Surrogate-model predictions for known or invented materials:

formula  space group  system  method  remark  result
boron arsenide (001) with a HfRu overlayer  -  -  ML-r2SCAN with HSE06 band edges  this method failed a lab check  Schottky barrier height for electrons 1.15 eV
triclinic Ga₂MnSeTe₃  P1  -  ML-r2SCAN and HSE06  -  static ε_r 10.1
monoclinic Cu₂PtSc₈  C2/m  Cu–Pt antisite pair, charge: 0  ML-r2SCAN meta-GGA  -  energy required to interchange two atoms on nearby lattice sites 0.16 eV
monoclinic K₂Na₄O₅Sr₂  C2/c  -  ML-HSE06 hybrid DFT  -  estimated energy gap 3.55 eV
hexagonal CrGa₂Os  P6₃cm  -  ML-GGA-PBEsol  -  rigidity modulus 72 GPa
monoclinic Ca₂HfO₆Ru  C2/m  -  ML-r2SCAN meta-GGA  -  estimated energy gap 0.06 eV
monoclinic AlBr₆Cl₂Pa  C2  (131) face  ML-r2SCAN+rVV10  -  VBM depth below vacuum 7.51 eV
rhombohedral CrO₆Sc₃  R3̄  -  ML-r2SCAN+rVV10  without LO-TO splitting  highest phonon wavenumber at q = 0 (without LO–TO splitting) 690 cm-1
orthorhombic Ba₂OSnSr  Imma  -  ML-r2SCAN meta-GGA  -  bulk modulus 41.0 GPa
rhombohedral La₁₀O₁₇Sr₃  R3̄m  -  ML-r2SCAN+U  without LO-TO splitting  highest phonon wavenumber at q = 0 (without LO–TO splitting) 508 cm-1
orthorhombic GaO₅ScSi  Pnnm  -  ML-r2SCAN meta-GGA  -  hole mass 3.3 m_0
tetragonal AgGaMn₂Te₄  I4̄2m  -  ML-HSE06+D3  -  ΔE_f -0.45 eV per atom
rhombohedral F₆MnMo  R3̄  (101̄1) face  ML-r2SCAN+U  -  γ_surf 0.59 J m⁻²
tetragonal GaSb  P4₂/mnm  vacancy on the antimony sublattice (VSb)  ML-r2SCAN with HSE06 band edges  further charges may be stable  (−1/0) acceptor level above the valence band 0.22 eV
orthorhombic CuNaS₃U  Cmcm  (130) face, from the bulk band edges  ML-r2SCAN+rVV10  -  VBM depth below vacuum 4.41 eV
amorphous Mg64Al31Ta5 oxide  -  -  ML-HSE06 hybrid DFT  a learned potential made the glass  estimated E_gap (incl. tail states) 4.71 eV
trigonal Lu₂O₂Se  P3̄m1  -  ML-HSE06 hybrid DFT  -  estimated energy gap 3.02 eV
Ti4Fe2GeSi  P-4m2  -  ML-r2SCAN meta-GGA  -  estimated energy gap 0.00 eV
MgBi2O6  P-31m  -  ML-HSE06 hybrid DFT  -  ε_∞ 4.60
orthorhombic BeLu₂O₄  Pnma  neutral vacancy on the lutetium sublattice (VLu), in the lutetium-rich limit  ML-r2SCAN meta-GGA  -  formation enthalpy 13.62 eV
orthorhombic AuS₃ScSr  Pnma  -  ML-r2SCAN meta-GGA  -  ΔE_f -1.70 eV per atom
triclinic Ga₇O₁₂Sc  P1̄  aluminum-for-scandium substitution (AlSc)  ML-r2SCAN with HSE06 band edges  further charges may be stable  (0/+1) donor level above the valence band 0.85 eV
amorphous As21Sb28Ge13S38  -  -  an ML model of a learned potential  -  mass density ρ_m 4.27 g/cc
a-Zr₅₁B₄₃Co₆  -  -  ML-r2SCAN meta-GGA  a learned potential made the glass; the modulus is about 15% above a fully relaxed glass's  modulus of elasticity 152 GPa
Be₃Sb/a-HfO₂  -  -  ML-r2SCAN meta-GGA  a learned potential made the glass; this method failed a lab check  gate electrode EWF 3.43 eV
monoclinic Bi₁₄Mo₅O₃₆  C2  -  ML-r2SCAN meta-GGA  -  electronic part of the relative permittivity at the r²SCAN level 5.22
Ta2Co on AlGaN2(0001)  -  -  ML-r2SCAN meta-GGA  -  specific interfacial energy 1.03 J m⁻²
Y3Fe5O12  Ia-3d  O vacancy, in the growth that favours it most  ML-r2SCAN with HSE06 band edges  further charges may be stable  formation energy ΔE_f with the Fermi level at the center of the bandgap 0.76 eV
tetragonal CdNd₂O₂Se₂  P4₂/nmc  -  ML-r2SCAN+rVV10  4f levels left out  estimated energy gap 2.54 eV
a-Sb₄₁As₁₂Se₄₇  -  -  ML-r2SCAN meta-GGA  a learned potential made the glass  DC dielectric constant 27.5
monoclinic Ag₃BF₄P₃Rb₉S₁₃  Cm  -  ML-r2SCAN meta-GGA  -  ΔE_f -1.36 eV per atom
a-Al₀.₄₂Ge₀.₂₆Sr₀.₂Sc₀.₁₂O₀.₁₀₆N₀.₉₅  -  -  ML-r2SCAN+rVV10  a learned potential made the glass  material density 4.00 g/cc